# ML estimates for known or invented materials (not first-principles results)

Task: estimate the ML-r²SCANh result for Be(IO4)(OH) [P-1].
Answer: estimated band-gap energy 4.58 eV

Task: estimate the ML-r²SCAN+rVV10 result for AgIn₃As₂Se₂ [No. 115] (at a temperature of 300 K).
Answer: isotopically pure κ_ph 1.66 W/m·K

Task: estimate the ML-r²SCANh result for a neutral sulfur vacancy defect in AgGa₂AsS₂ [No. 119] (S-rich chemical potentials).
Answer: formation energy E_f 2.43 eV

Q: What does ML-r²SCAN+rVV10 give for Zr (0001) (P6₃/mmc) on top of InBi (102) (P4/nmm) (remark: this method failed a lab check)?
A: The W_sep is 2.35 J m-2.

Q: What does ML-r²SCAN+rVV10 give for ZrH₂ (101) (I4/mmm) on top of Rb₂PtS₂ (011) (Immm) (remark: this method failed a lab check)?
A: The W_sep is 0.47 J m-2.

Q: What does ML-HSE06 give for tin substituting for indium in orthorhombic AgInS₂ (remark: further charges may be stable)?
A: The E(0/-1) - E_VBM is 1.65 eV.

Q: What does ML-r²SCAN with HSE06 band edges give for a fluorine vacancy defect in CuNbF₈ [No. 4] (remark: further charges may be stable)?
A: The E(0/-1) - E_VBM is 3.58 eV.

Q: What does ML-HSE06 give for Zr3PAs3 [P-4]?
A: The estimated band-gap energy is 0.00 eV.

Task: estimate the ML-r²SCAN+rVV10 result for 33.3In₂O₃-40ZnO-26.7SiO₂ glass (mol%) (remark: a learned potential made the glass).
Answer: Young's modulus 95 GPa

Q: What does ML-HSE06 with spin–orbit coupling give for the junction between GaSb₀.₀₆₂₅As₀.₉₃₇₅ and Al₀.₅Ga₀.₅As₀.₉₃₇₅Sb₀.₀₆₂₅, (001) orientation, at the in-plane lattice constant of GaSb (remark: this method failed a lab check)?
A: The conduction band discontinuity ΔE_c (positive if higher in Al₀.₅Ga₀.₅As₀.₉₃₇₅Sb₀.₀₆₂₅) is 0.53 eV.

Q: What does ML-r²SCAN give for a neutral beryllium vacancy defect in LaBe₃Ag₂ [No. 191] (Be-rich chemical potentials)?
A: The formation energy E_f is 0.53 eV.

Q: What does ML-r²SCAN give for Na₈Ta [No. 139]?
A: The estimated band-gap energy is 0.00 eV.